formula & space group & case & theory & remark & result \\
\hline
Nb5V7HI3O38 & P21 & - & ML-r2SCAN & - & static dielectric constant 21.6 \\
Mg3Pt & P42/mnm & - & ML-r2SCAN & - & predicted band gap 0.00 eV \\
Sc2SiBSe & P-6m2 & - & ML-PBEsol & - & phonon-limited resistivity at 300 K 18.9 μΩ cm \\
V2ReMo & Fm-3m & - & ML-PBEsol & - & shear modulus 116 GPa \\
Nd2O2Se (0001)/Ge3N4 (10-10) junction & - & - & ML-r2SCAN+rVV10 & this method failed a lab check & work of separation 1.63 J/m² \\
Pt (111) deposited on RuSi (110) & - & - & ML-r2SCAN+rVV10 & this method failed a lab check & work of separation 4.24 J/m² \\
Sr2Mg3Ag3Ge2Bi8 & Cm, No. 8 & - & ML-r2SCAN+rVV10 & - & plasma frequency 3.19 eV \\
BaSr3SiN4 & I4_1/a, No. 88 & Sr_Ba, in the growth environment that most promotes this defect & ML-r2SCAN with HSE06 band edges & further charges may be stable & formation energy with Fermi level in mid gap 0.04 eV \\